Machine-learning estimates, not calculations

Calculations on Fm-3m YH2 (111) deposited on F-43m BP (110) with ML-r²SCAN+rVV10 (remark: this method failed a lab check: work of separation) yield a work of separation of 1.9 J/m2.
Calculations on Pm-3m SrTl(110) on Fd-3m Mg2GeO4(110) with ML-r²SCAN+rVV10 (remark: this method failed a lab check: work of separation) yield a work of separation of 2 J/m2.
Calculations on Fm-3m Co (110) deposited on I4/mcm CoSn2 (100) with ML-r²SCAN+rVV10 yield a work of separation of 2.8 J/m2.
Calculations on Pm-3m ThRh3 (111) deposited on P63/mmc Ti2AlC (0001) with ML-r²SCAN+rVV10 yield a work of separation of 4.5 J/m2.
With ML-r²SCAN+rVV10, we obtain for P-6m2 MoP (10-10) deposited on Pa-3 MgSe2 (100) (remark: this method failed a lab check: work of separation) a work of separation of 1 J/m2.
With ML-r²SCAN+rVV10, we obtain for P4/mmm TiAlN2 (001) [rock salt (100)] deposited on P-6m2 InSe (0001) (remark: this method failed a lab check: work of separation) a work of separation of 0.8 J/m2.
With ML-r²SCAN+rVV10, we obtain for F-43m CdS (100) deposited on Fm-3m SrO (100) a work of separation of 0.8 J/m2.
With ML-r²SCAN+rVV10, we obtain for Pnma Cr3C2(001) on P63cm YInO3(10-10) (remark: this method failed a lab check: work of separation) a work of separation of 2.3 J/m2.
With ML-r²SCAN+rVV10, we obtain for Pm-3m Cu3Au (100) deposited on P42/nmc ZrO2 (001) (remark: this method failed a lab check: work of separation) a work of separation of 1.2 J/m2.
Calculations on P63mc AlN(10-10) on P63/mmc BaAgSb(10-12) with ML-r²SCAN+rVV10 yield a work of separation of 1.3 J/m2.
Calculations on Pm-3m NbIr3 (110) deposited on P4/mmm MnAl (201) with ML-r²SCAN+rVV10 yield a work of separation of 5.1 J/m2.
With ML-r²SCAN+rVV10, we obtain for P63/mmc Pt2B (10-10) deposited on Pnnm CuSe2 (010) a work of separation of 1.2 J/m2.
Calculations on R-3m Bi4Se3(0001) on Fm-3m Pt(111) with ML-r²SCAN+rVV10 yield a work of separation of 1.7 J/m2.
With ML-r²SCAN+rVV10, we obtain for P41212 Ti5Si4 (001) deposited on P43212 Y2Ge2O7 (001) (remark: this method failed a lab check: work of separation) a work of separation of 1.9 J/m2.
Calculations on I-42d CdSnAs2 (101) deposited on F-43m BN (110) with ML-r²SCAN+rVV10 yield a work of separation of 0.3 J/m2.
Calculations on Pm-3m RuAl (100) deposited on C2/m As2Te3 (001) with ML-r²SCAN+rVV10 (remark: this method failed a lab check: work of separation) yield a work of separation of 4 J/m2.
With ML-r²SCAN+rVV10, we obtain for P-3m1 SrZn2P2 (0001) deposited on F-43m BeTe (111)A a work of separation of 1 J/m2.
Calculations on Pm-3m HoTl (110) deposited on Pbcn W2C (010) with ML-r²SCAN+rVV10 yield a work of separation of 3.7 J/m2.
Calculations on P4/mmm K2PtCl4 (100) deposited on Fm-3m ThO2 (111) with ML-r²SCAN+rVV10 yield a work of separation of 0.3 J/m2.
With ML-r²SCAN+rVV10, we obtain for I-4 Ni3P (100) deposited on P4/nmm LaCuOS (001) (remark: this method failed a lab check: work of separation) a work of separation of 2.2 J/m2.
Calculations on Pm-3m LuPd (110) deposited on P42/mmc PtS (101) with ML-r²SCAN+rVV10 (remark: this method failed a lab check: work of separation) yield a work of separation of 3 J/m2.
Calculations on Pm-3m HfRu (110) deposited on Cmcm ZrGe2 (010) with ML-r²SCAN+rVV10 yield a work of separation of 3.8 J/m2.
With ML-r²SCAN+rVV10, we obtain for Fd-3m PrPt2 (100) deposited on Fm-3m Pt (100) a work of separation of 4.3 J/m2.
With ML-r²SCAN+rVV10, we obtain for P4/mmm TiAl (001) deposited on P4/nmm TaMoN (001) a work of separation of 3.5 J/m2.
With ML-r²SCAN+rVV10, we obtain for P6/mmm LaGa2 (10-12) deposited on Pnma NiSi (111) a work of separation of 2.6 J/m2.
With ML-r²SCAN+rVV10, we obtain for C2/m Pt3Si(10-1) on P4/mmm MnGa(001) a work of separation of 4 J/m2.
Calculations on Pm-3m BaNbO3(100) on Pm-3m NbO(100) with ML-r²SCAN+rVV10 yield a work of separation of 4.9 J/m2.
Calculations on R-3m LiPb (01-12) deposited on Pm-3m ThRh3 (100) with ML-r²SCAN+rVV10 yield a work of separation of 3.3 J/m2.
With ML-r²SCAN+rVV10, we obtain for Fm-3m Pd (100) deposited on P63cm GdInO3 (10-10) (remark: this method failed a lab check: work of separation) a work of separation of 2 J/m2.
With ML-r²SCAN+rVV10, we obtain for Immm Na2PtO2(001) on Pnma CaTiO3(001) a work of separation of 0.8 J/m2.
Calculations on Pm-3m TiIr3 (100) deposited on P63/mmc Nb2GaC (0001) with ML-r²SCAN+rVV10 yield a work of separation of 6.5 J/m2.
With ML-r²SCAN+rVV10, we obtain for Imma Ca3GeO (121) deposited on P42/mnm SnO2 (100) a work of separation of 1.9 J/m2.